LiAuIn2O4 (P-6m2), Sr on Au's site by ML-r²SCAN with HSE06 band edges (remark: further charges may be stable) -> (+/0) thermodynamic transition level above the valence band edge 1.09 eV
KHoO2 (#166), cobalt incorporated on the holmium sublattice by ML-HSE06 (remark: further charges may be stable; 4f levels left out) -> (+/0) thermodynamic transition level above the valence band edge 0.78 eV